Output of a DFT surrogate for possibly hypothetical materials (not first-principles results):

[ML-r²SCAN, from the Fermi surface] CaNi2As2 [Imm2]: average unscreened plasma frequency = 4.19 eV
[ML-r²SCAN] Ru63Sn [Fmm2]: plasma energy ħω_p = 5.17 eV